Compound  Symmetry  Case  Theory  Energy to exchange two nearby atoms [eV]
Cr5MnCo6  Cmmm  Co and Mn on each other's sites, charge: 0  ML-r2SCAN  -0.19
monoclinic SrNb2O6  -  Nb and Sr on each other's sites, charge: 0  ML-r2SCAN  4.54
La2Rh3GaGe4  P-4m2  Rh and La on each other's sites, charge: 0  ML-r2SCAN  3.68
B2 Fe3 Zr1  P6/mmm, No. 191  Zr and B on each other's sites, charge: 0  ML-r2SCAN  4.82
Sr5Ge3  I4/mcm  Sr and Ge on each other's sites, charge: 0  ML-r2SCAN  3.53
ordered Mo0.25W0.75  Immm, No. 71  Mo and W on each other's sites, charge: 0  ML-r2SCAN  -0.01
Au1 Li1 Mo4 O14  I4, No. 79  Au and Li on each other's sites, charge: 0  ML-r2SCAN  1.13
Ge1 La1 Sr1  I4/mmm, No. 139  La and Sr on each other's sites, charge: 0  ML-r2SCAN  0.08
Ni3CdB2  P-1  Cd and B on each other's sites, charge: 0  ML-r2SCAN  2.94
Ca1 Mg1  Cmcm, No. 63  Mg and Ca on each other's sites, charge: 0  ML-r2SCAN  0.73
Cu2 La2 Mn1  C2/c, No. 15  Mn and Cu on each other's sites, charge: 0  ML-r2SCAN  0.31
O8 Ru3 Sc2 Tb4  I4/mmm, No. 139  Sc and Tb on each other's sites, charge: 0  ML-r2SCAN  0.53
La1 Pb2 Se5 Sn1 Tl1  R3m, No. 160  Tl and Sn on each other's sites, charge: 0  ML-r2SCAN  -0.03
Pd3 W1  P-6m2, No. 187  W and Pd on each other's sites, charge: 0  ML-r2SCAN  1.08
Gd2Zr2O7 pyrochlore  -  Gd and Zr on each other's sites, charge: 0  ML-r2SCAN  1.45
LaAl2Ge2  P-3m1  Al and Ge on each other's sites, charge: 0  ML-r2SCAN  1.55